# Surrogate-model predictions for possibly hypothetical materials

- N2 Si1 Ti3 (space group P6₃/mmc): ML-r2SCAN+rVV10 shear modulus of elasticity 145 GPa